Values estimated by a neural network for possibly hypothetical materials

ML-PBEsol gives AsBa2GePt9Rh in Amm2 a phonon-limited resistivity at 300 K of 42.6 μΩ cm.

ML-r2SCAN gives Al3Sc in I4/mmm a phonon-limited resistivity at 300 K of 8.8 μΩ cm.

ML-PBEsol + SOC gives Ag4Ga4Y3 in Cc a phonon-limited resistivity at 300 K of 52 μΩ cm.

ML-r2SCAN gives SrMg2Pb2 in I4/mmm a phonon-limited resistivity at 300 K of 41.2 μΩ cm.

ML-r2SCAN predicts that BaNb6Zn3In3Ga2 in Ima2 has a phonon-limited resistivity at 300 K of 98 μΩ cm.

ML-PBEsol gives N2ScTi in R-3m a phonon-limited resistivity at 300 K of 13.2 μΩ cm.

ML-r2SCAN predicts that CuGa4La in I4/mmm has a phonon-limited resistivity at 300 K of 23.4 μΩ cm.

ML-r2SCAN predicts that Al2HfN3 in P3m1 has a phonon-limited resistivity at 300 K of 32.8 μΩ cm.

ML-r2SCAN gives Be4Hf3Li3LuSi in P-6m2 a phonon-limited resistivity at 300 K of 43.1 μΩ cm.

ML-PBEsol predicts that FePt3 in Pm-3m has a phonon-limited resistivity at 300 K of 13.3 μΩ cm.

ML-r2SCAN gives CoNi4AsTe2 in R-3m a phonon-limited resistivity at 300 K of 36.2 μΩ cm.

ML-PBEsol predicts that Fe15Ni12Pd4Ru5 in I4/mmm has a phonon-limited resistivity at 300 K of 13.7 μΩ cm.

ML-PBEsol predicts that Fe2Pt3 in I4/mmm has a phonon-limited resistivity at 300 K of 4.9 μΩ cm.

ML-PBEsol gives Mn2TiY in Ibam a phonon-limited resistivity at 300 K of 131 μΩ cm.

ML-r2SCAN gives Al3Mo in Pm-3m a phonon-limited resistivity at 300 K of 12.9 μΩ cm.

ML-r2SCAN predicts that VMnAu2 in P4mm has a phonon-limited resistivity at 300 K of 19.0 μΩ cm.

ML-r2SCAN predicts that CoGe2La in Cmcm has a phonon-limited resistivity at 300 K of 39.9 μΩ cm.

ML-r2SCAN gives AgPt3Si4 in P21/m a phonon-limited resistivity at 300 K of 28.4 μΩ cm.

ML-r2SCAN predicts that NSbTi4Tl4 in R3m has a phonon-limited resistivity at 300 K of 65 μΩ cm.

ML-PBEsol gives Y3Ti18In2Ge19 in P3m1 a phonon-limited resistivity at 300 K of 79 μΩ cm.

ML-PBEsol gives Te3Ti2 in C2/m a phonon-limited resistivity at 300 K of 141 μΩ cm.

ML-r2SCAN predicts that GaSi3V12 in Pmmm has a phonon-limited resistivity at 300 K of 139 μΩ cm.

ML-PBEsol predicts that Au2N8NbSc9 in P63/mmc has a phonon-limited resistivity at 300 K of 37.7 μΩ cm.

ML-r2SCAN gives Mg6N5Nb2Ta3 in P422 a phonon-limited resistivity at 300 K of 25.9 μΩ cm.

ML-PBEsol predicts that YZr2Bi in I4/mmm has a phonon-limited resistivity at 300 K of 63 μΩ cm.

ML-r2SCAN predicts that B7BeMg4 in P-6m2 has a phonon-limited resistivity at 300 K of 8.7 μΩ cm.

ML-r2SCAN gives Sc2Cu3Ge5 in Cmc21 a phonon-limited resistivity at 300 K of 44.3 μΩ cm.

ML-r2SCAN predicts that VP in Pnma has a phonon-limited resistivity at 300 K of 41.7 μΩ cm.

ML-PBEsol predicts that N11NbSi2Ta8 in P4/mmm has a phonon-limited resistivity at 300 K of 25.8 μΩ cm.

ML-PBEsol predicts that As4Pu3Sn in Pmm2 has a phonon-limited resistivity at 300 K of 113 μΩ cm.

ML-r2SCAN gives Sc3CuMo3 in I4/mmm a phonon-limited resistivity at 300 K of 47 μΩ cm.

ML-r2SCAN predicts that Sc3P2S in P-3m1 has a phonon-limited resistivity at 300 K of 14.6 μΩ cm.